Predictions of a model fitted to DFT (not simulated directly).

With ML-r²SCAN with HSE06 band edges, we obtain for Ce on Mg's site in CeMgN2 (space group R-3m) (in the growth that favours it most) (remark: further charges may be stable) a formation energy (EF = Eg/2) of -0.32 eV.
With ML-r²SCAN with HSE06 band edges, we obtain for the Sr vacancy in SrWO4 (space group I4_1/a, #88) (at the chemical potential limit most favorable to the defect) (remark: further charges may be stable) a formation energy (EF = Eg/2) of 1.10 eV.
Calculations on As on the In site in ordered InAs0.75P0.25 (space group P-43m, #215) (at the chemical potential limit most favorable to the defect) with ML-r²SCAN+rVV10 with HSE06 band edges (remark: further charges may be stable) yield a formation energy (EF = Eg/2) of 1.22 eV.
With an ML model of the study of a defect (r²SCAN+rVV10, against HSE06's band edges), we obtain for interstitial H in K5CuAs2 (space group P63/mmc) (remark: further charges may be stable) a defect formation enthalpy at mid-gap EF under the growth conditions most favourable to the defect of 0.73 eV.
Calculations on an interstitial Al atom in WSe2 (space group P6_3/mmc, #194) with an ML model of the study of a defect (r²SCAN+rVV10, against HSE06's band edges) (remark: further charges may be stable) yield a defect formation enthalpy at mid-gap EF under the growth conditions most favourable to the defect of 3.29 eV.
With an ML model of the study of a defect (r²SCAN, against HSE06's band edges), we obtain for a Be-on-B substitution in BP (space group P6_3mc, #186) (remark: further charges may be stable) a defect formation enthalpy at mid-gap EF under the growth conditions most favourable to the defect of 0.53 eV.
Calculations on a Pd-on-Ga substitution in ordered GaAs0.5P0.5 (space group P-4m2, #115) (at the chemical potential limit most favorable to the defect) with ML-r²SCAN with HSE06 band edges (remark: further charges may be stable) yield a formation energy (EF = Eg/2) of 1.82 eV.
Calculations on the O vacancy in strontium sulfoapatite (Sr10(PO4)6S) (at the chemical potential limit most favorable to the defect) with ML-r²SCAN with HSE06 band edges (remark: further charges may be stable) yield a formation energy (EF = Eg/2) of 1.08 eV.